# ML estimates for possibly hypothetical materials

As(0001)/GaTe monolayer contact
functional: ML-r²SCAN+rVV10 with HSE06 band edges
remark: this method failed a lab check
barrier height Φ$_{Bn}$: 0.68 eV

Ir(100)/ZrNCl monolayer contact
functional: ML-r²SCAN+rVV10 with HSE06 band edges
remark: this method failed a lab check
barrier height Φ$_{Bn}$: 0.47 eV

monolayer InSe on HfTe2
functional: ML-r²SCAN+rVV10 with HSE06 band edges
remark: this method failed a lab check
barrier height Φ$_{Bn}$: 0.81 eV

Sb(01$\bar{1}$2)/PbI$_2$ monolayer contact
functional: ML-r²SCAN+rVV10 with HSE06 band edges
remark: this method failed a lab check
barrier height Φ$_{Bn}$: -0.01 eV

TiN(100)/α-In$_2$Se$_3$ monolayer (tetrahedral In down) contact
functional: ML-r²SCAN+rVV10 with HSE06 band edges
remark: this method failed a lab check
barrier height Φ$_{Bn}$: -0.11 eV

monolayer MoS2 on TaS2
functional: ML-r²SCAN+rVV10 with HSE06 band edges
remark: this method failed a lab check
barrier height Φ$_{Bn}$: 1.71 eV

Os(10$\bar{1}$0)/Bi$_2$Te$_3$ monolayer contact
functional: ML-r²SCAN+rVV10 with HSE06 band edges
remark: this method failed a lab check
barrier height Φ$_{Bn}$: -0.48 eV

Cu$_3$Au(111)/MoSSe monolayer (Se side down) contact
functional: ML-r²SCAN+rVV10 with HSE06 band edges
remark: this method failed a lab check
barrier height Φ$_{Bn}$: 0.76 eV

Ru(0001)/HfS$_2$ monolayer contact
functional: ML-r²SCAN+rVV10 with HSE06 band edges
remark: this method failed a lab check
barrier height Φ$_{Bn}$: 0.41 eV

Pd(100)/Bi$_2$Te$_3$ monolayer contact
functional: ML-r²SCAN+rVV10 with HSE06 band edges
remark: this method failed a lab check
barrier height Φ$_{Bn}$: -0.38 eV

Ti$_3$C$_2$Cl$_2$/h-BN monolayer contact
functional: ML-r²SCAN+rVV10 with HSE06 band edges
remark: this method failed a lab check
barrier height Φ$_{Bn}$: 3.57 eV

Cu(111)/PbI$_2$ monolayer contact
functional: ML-r²SCAN+rVV10 with HSE06 band edges
remark: this method failed a lab check
barrier height Φ$_{Bn}$: -0.14 eV

TiC(100)/SnSe monolayer contact
functional: ML-r²SCAN+rVV10 with HSE06 band edges
remark: this method failed a lab check
barrier height Φ$_{Bn}$: 1.07 eV

monolayer α-In2Se3 (tetrahedral In down) on Cd(0001)
functional: ML-r²SCAN+rVV10 with HSE06 band edges
remark: this method failed a lab check
barrier height Φ$_{Bn}$: 0.08 eV

Cd(10$\bar{1}$0)/PtTe$_2$ monolayer contact
functional: ML-r²SCAN+rVV10 with HSE06 band edges
remark: this method failed a lab check
barrier height Φ$_{Bn}$: 0.66 eV

monolayer PtS2 on Zn(10-10)
functional: ML-r²SCAN+rVV10 with HSE06 band edges
remark: this method failed a lab check
barrier height Φ$_{Bn}$: 0.78 eV